Approximate values from a learned model for materials that may not exist (not simulated directly).

We ran ML-r²SCAN+U on Fe2GaGdO5 [Pmma] and found that its spontaneous magnetization is 0.00 T. When NbCrPt6 [P4/mmm] is calculated with ML-r2SCAN, the spontaneous magnetization is 0.34 T.